Estimated by a model fitted to DFT

- 2H-WS2, Fe_W–F_S complex: ML-predicted hybrid DFT (HSE06) pair binding energy (E_F = E_v + E_g/2, energy released on pairing) 1.13 eV
- monoclinic HfO2 (P2_1/c), Sc_Hf–N_O complex: estimated hybrid DFT (HSE06) (remark: shallow levels aren't counted) ε(+5/+4) − E_v 0.36 eV
- zircon (ZrSiO4), Zn_Zr–Mg_Zr complex: ML-hybrid DFT (HSE06) (remark: shallow levels aren't counted) ε(+1/0) − E_v 0.27 eV
- β-Si3N4, Fe_i–K_Si complex: estimated hybrid DFT (HSE06) (remark: shallow levels aren't counted) E_c − ε(+1/0) 4.76 eV